Task: estimate the ML model of a learned potential result for amorphous silicon magnesium oxynitride (Si0.96Mg0.04O1.474N0.324).
Answer: mass density ρm 2.41 g/cm^3

Task: estimate the ML-HSE06 result for vanadium on the yttrium site in YSO (Y2SiO5) (P2_1/c) (remark: further charges may be stable).
Answer: (0/-1) CTL above the VBM 3.86 eV

Q: What does ML-r²SCAN give for amorphous Zn54In26Al20 oxide (remark: a learned potential made the glass)?
A: The static k value is 12.6.

Q: What does ML-HSE06 give for the (212) surface of KHo4NbGeO11 (P-1) (from the bulk band edges) (remark: 4f levels left out)?
A: The ionization energy is 7.11 eV.

Q: What does ML-r2SCAN with HSE06 band edges give for an oxygen vacancy defect (Va_{O}) in aluminium vanadate (AlVO4) (P-1) (remark: further charges may be stable)?
A: The (+1/0) CTL above the VBM is 3.77 eV.

Q: What does ML-r²SCAN give for the calcium chromium oxide Ca4Cr3O10 (P2_1/c)?
A: The incompressibility is 173 GPa.

Q: What does ML-r²SCAN give for amorphous Hf47Al31Si17La5 oxide (remark: a learned potential made the glass)?
A: The static k value is 13.1.

Task: estimate the ML-r2SCAN+rVV10 result for Sr6P3Sb (R-3).
Answer: me* 0.274 m0

Task: estimate the ML-HSE06 result for the (001) surface of Rb5Al6SnAs3P6 (I-42d) (from the bulk band edges).
Answer: ionization energy 1.72 eV

Q: What does ML-r2SCAN+rVV10 give for a RuAl(110)/SrMoO4(112) stack (remark: this method failed a lab check)?
A: The W_sep is 0.89 J/m².

Task: estimate the ML-r²SCAN result for a-Si0.63Ta0.21Sr0.16Ox (remark: a learned potential made the glass).
Answer: ΔE_form -3.00 eV/atom

Task: estimate the ML-HSE06 + SOC result for the interface of Ge0.875Sn0.125 with Si0.46875Ge0.5Sn0.03125, coherently strained to (001)-oriented Si0.1875Ge0.8125 (remark: this method failed a lab check).
Answer: VBO (Ge0.875Sn0.125 relative to Si0.46875Ge0.5Sn0.03125) 0.61 eV

Task: estimate the ML-PBEsol result for the iridium silicide Ir5Si (Cmme).
Answer: intrinsic resistivity at 300 K 29.2 uOhm cm

Task: estimate the ML-r2SCAN+rVV10 result for NaCa3SiS3 (P21).
Answer: mh* 2.11 m0

Task: estimate the ML-r2SCAN+rVV10 result for an Ir(111)/β-gallia-type Ga2O3(100) stack (remark: this method failed a lab check).
Answer: W_sep 0.92 J/m²

Task: estimate the ML-r2SCAN+U result for BiMoO3 (R-3).
Answer: incompressibility 56 GPa

Q: What does ML-r²SCAN give for the lithium thorium germanide Li2Th2Ge3 (Cmcm)?
A: The predicted Eg is 0.00 eV.

Q: What does an ML model of a dielectric-dependent hybrid + SOC give for the interface of β-Al0.75In0.25GaO3 with β-Al1.25In0.25Ga0.5O3, coherently strained to (001)-oriented β-Al1.25Ga0.75O3 (remark: this method failed a lab check)?
A: The VBO (β-Al0.75In0.25GaO3 relative to β-Al1.25In0.25Ga0.5O3) is 0.19 eV.

Q: What does ML-r²SCAN give for Ca4Ir6O19 (I23)?
A: The unscreened plasma frequency is 0.83 eV.

Task: estimate the ML-r2SCAN with HSE06 band edges result for Nb on Ti's site in Bi2TiS5 (Pnma) (remark: further charges may be stable).
Answer: (0/-1) CTL above the VBM 1.39 eV

Task: estimate the ML-r²SCAN result for the (11-20) surface of lanthanum scandium nickel phosphide LaScNiP2 (P-3m1).
Answer: vacuum work function 3.47 eV

Task: estimate the ML-r²SCAN result for a neutral carbon vacancy defect (Vac_{C}) in magnesium carbide Mg5C4 (R-3m) (C-rich regime).
Answer: formation energy 1.44 eV

Task: estimate the ML-r2SCAN+rVV10 result for a Pt(111)/W2C(101) stack (remark: this method failed a lab check).
Answer: W_sep 4.42 J/m²

Task: estimate the ML-r2SCAN+rVV10 and HSE06 result for intermetallic Fr2Rb4Na3Bi3 (C2/c).
Answer: ion-clamped dielectric constant 7.34